Calculated results with some random noise added

β-Si3N4 (space group P6_3/m), pair made of a N vacancy defect and interstitial H
functional: approximate HSE06
remark: the host may rearrange around v_N–H_i(0)
transition level (0/-2) above E_v: 3.55 eV

rock-salt MgO, pair made of substitutional Sc on the Mg site and an O vacancy defect
functional: approximate HSE06
double donor level (+2/+1) above E_v: 3.42 eV

α-Al2O3 (space group R-3c), La on Al's site next to a vacancy of O
functional: approximate HSE06
remark: a lower state of La_Al–v_O(+3) may be missing
triple donor level (+3/+2) above E_v: 0.3 eV

monoclinic ordered Hf0.5Zr0.5O2 (space group Pc), pair made of substitutional N on the O site and substitutional Sr on the Hf site, long-range-ordered alloy
functional: approximate HSE06
acceptor level (0/-1) above E_v: 2.26 eV

h-BN, pair made of substitutional Be on the B site and a N vacancy defect
functional: approximate HSE06
double acceptor level (-1/-2) above E_v: 5.51 eV

wurtzite AlN (space group P6_3mc), pair made of substitutional Ge on the Al site and interstitial N
functional: approximate HSE06
double donor level (+2/+1) above E_v: 1.59 eV

HfO2 (space group Pca21), N on O's site next to interstitial H
functional: approximate HSE06
transition level (+2/0) above E_v: 1.48 eV

monoclinic Ga2O3, pair made of substitutional Fe on the Ga site and substitutional Sn on the Ga site
functional: approximate HSE06
donor level (+1/0) above E_v: 3.33 eV